Properties predicted by machine learning (not first-principles results):

1. a-Al$_{2}$O$_{3}$ with a crystalline Si$_{3}$CuN$_{4}$ overlayer, interfacial oxygen 2 nm⁻²: ML-DFT (r2SCAN) (remark: a learned potential made the glass) unrelaxed work of separation 2.85 J/m²
2. crystalline Lu on amorphous HfO2: ML-DFT (r2SCAN) (remark: a learned potential made the glass; this method failed a lab check) effective work function 3.39 eV
3. CsRbNa2Zn2Sn6 (space group Ama2), at 300 K: ML-DFT (r2SCAN) isotopically pure lattice thermal conductivity 0.48 W/(m K)
4. (130)-oriented CFe$_{2}$PY surface (space group Cmcm): ML-DFT (r2SCAN) adsorption energy of F by r2SCAN -1.97 eV
5. Cs$_{3}$O$_{4}$Ta (space group Pnma): ML-DD-r2SCANH estimated band gap 7.14 eV
6. fluorine in iridium at 800 K: ML-DFT (r2SCAN) free energy of segregation to grain boundaries -1.48 eV
7. BeHf$_{2}$SnTe$_{2}$ (space group Cmcm): ML-DFT (r2SCAN) estimated band gap 0.00 eV
8. In0.5Al0.1875Ga0.3125As/Cd0.375Mg0.625S0.3125Se0.6875 on GaSb(001): ML-HSE06+SOC (remark: this method failed a lab check) electron barrier from the first layer into the second 0.59 eV